These calculated values have been blurred a little, so none is exact

Within approximate HSE06, a substitutional F impurity at the O site next to a substitutional Sr impurity at the La site in hexagonal lanthanum oxide (P$\bar{3}$m1) (remark: a level of F_O(0) may be missing) is found to have an E$_{bind}$ (neutral pair from neutral constituents, positive = bound) of 5.1 eV.

A substitutional Mg impurity at the Hf site next to a substitutional N impurity at the O site in polar orthorhombic hafnium oxide (Pca2$_{1}$) was studied in approximate HSE06, where its E$_{bind}$ (Fermi energy at the conduction band edge, positive = bound) equals -1.19 eV.

Mg on Si's site next to a vacancy of C in 4H-SiC (P63mc) was studied in approximate HSE06, where its E$_{bind}$ (neutral pair from neutral constituents, positive = bound) equals 5.24 eV.

A substitutional N impurity at the O site next to a H interstitial defect in bixbyite indium oxide was studied in approximate HSE06 (remark: N_O–H_i(+6) is lower with its parts further apart; N_O–H_i(+6) may not be converged; the host may rearrange around N_O–H_i(+6); N_O(+5) may not be converged), where its E$_{bind}$ ((N$_{O}$–H$_{i}$)$^{••••••}$ formed from N$_{O}^{•••••}$ + H$_{i}^{•}$, positive = bound) equals -1.13 eV.

Within approximate HSE06, a substitutional Si impurity at the Al site next to a substitutional Zn impurity at the Al site in alpha-alumina (R$\bar{3}$c) (remark: some electrons of Si_Al–Zn_Al(-4) may be the host's own; Si_Al–Zn_Al(-4) may not be converged; some electrons of Si_Al(-3) may be the host's own) is found to have an E$_{bind}$ (Fermi energy at the conduction band edge, positive = bound) of -0.75 eV.

A substitutional Sc impurity at the Hf site next to a substitutional Sc impurity at the Hf site in HZO (HfZrO$_{4}$) (Pc) (ordered alloy) was studied in approximate HSE06, where its E$_{bind}$ ((Sc$_{Hf}$–Sc$_{Hf}$)′′ formed from Sc$_{Hf}$′ + Sc$_{Hf}$′, positive = bound) equals -0.37 eV.

A substitutional Ge atom next to a N interstitial defect in silicon (Si) was studied in approximate HSE06, where its E$_{bind}$ ((Ge$_{Si}$–N$_{i}$)$^{×}$ formed from Ge$_{Si}^{×}$ + N$_{i}^{×}$, positive = bound) equals 0.14 eV.

Fe on Ga's site next to Zr on Ga's site in beta-Ga2O3 (C2/m) was studied in approximate HSE06, where its E$_{bind}$ ((Fe$_{Ga}$–Zr$_{Ga}$)$^{•}$ formed from Fe$_{Ga}^{×}$ + Zr$_{Ga}^{•}$, positive = bound) equals -0.11 eV.

A substitutional O impurity at the N site next to a vacancy on the N sublattice in aluminum nitride (AlN) was studied in approximate HSE06, where its E$_{bind}$ ((O$_{N}$–V$_{N}$)′ formed from O$_{N}^{×}$ + V$_{N}$′, positive = bound) equals 1.87 eV.

Within approximate HSE06, a substitutional Ge impurity at the Zr site next to a F interstitial defect in monoclinic zirconia (remark: Ge_Zr–F_i can rearrange into a lower defect; the host may rearrange around F_i(0); F_i can rearrange into a lower defect) is found to have an E$_{bind}$ (neutral pair from neutral constituents, positive = bound) of 1.17 eV.